# Machine-learning estimates

1. Mn₈NS₇ [F4̄3m]: ML-DFT (r2SCAN) shear modulus 20 GPa